Estimates, from a fitted model

ML-estimated band gap energy [eV]:
TlSb(AsS3)2 is 1.9
FeC<sub>2</sub>N<sub>2</sub> is 4.0
AsH<sub>3</sub>O<sub>4</sub> is 5.6
MoO1.75Se0.25 is 1.2
Zr<sub>0.95</sub>Ti<sub>0.05</sub>O<sub>2</sub> is 4.7
CdGa<sub>2</sub>Se<sub>3.3</sub>O<sub>0.7</sub> is 2.5
AlCd<sub>2</sub>NaS<sub>4</sub> is 3.1
CSbOs (P2<sub>1</sub>/c, no. 14) is 0.66